Estimates, from a fitted model

# ML-estimated volume per atom [Å^3]; ML-estimated heat of formation [eV/atom]
CuSbPdS2, 18.9 -0.38
NaSm0.7Y0.3F4, 13.2 -3.99
HfS1.99Se0.01, 22 -1.77
SmCu3(OK)6Cl3, 19.4 -1.90
Hf0.73Ti0.27PbO3, 13.8 -2.67
Na5GeSi3, 25 -0.14
CrRh2O5, 10.3 -1.34
Eu4Sb6O19, 13.4 -2.36
KSrSb, 38 -0.90
AlH7C9Cl2O2, 12.7 -0.35
AuCeSi, 22 -0.83
Sr2As4Cd3O15, 13.9 -1.92
Cd2TbIrS6, 21 -1.01
Ir2N2ClF9, 16.0 -1.15
Pr3AlP0.8373As0.1477O0.06, 27 -0.92
NaRb2NbS4, 30 -1.36